* AlGe4N3 (space group P63/mmc), (0001) surface: ML-RPBE adsorption energy of CO by RPBE -0.32 eV
* Ag2HgGeSeS3 (space group R3), (10-17) surface: an ML model of the study of adsorption in HSE06 (starting from r2SCAN+rVV10's structures) adsorption energy of CO by HSE06 -0.23 eV
* Cu2BeSiS4 (space group Pmn21), (010) surface: ML-RPBE adsorption energy of C by RPBE 4.46 eV
* TiV5Mn4(101) surface (space group No. 123): ML-RPBE adsorption energy of S by RPBE -3.08 eV
* Mo3Zn3C(110) surface (space group No. 227): an ML model of the study of adsorption in HSE06 (starting from r2SCAN+rVV10's structures) adsorption energy of H by HSE06 -1.10 eV
* MnNi10Ge9 (space group I4/m), (001) surface: an ML model of the study of adsorption in HSE06+D4 (starting from r2SCAN+rVV10's structures) adsorption energy of CO by HSE06+D4 -1.37 eV
* Pd5PbSi(113) surface (space group No. 123): an ML model of the study of adsorption in HSE06+D4 (starting from r2SCAN's structures) adsorption energy of H by HSE06+D4 -0.79 eV
* Ti5Au(010) surface (space group No. 65): an ML model of the study of adsorption in HSE06 (starting from r2SCAN's structures) adsorption energy of O by HSE06 -3.52 eV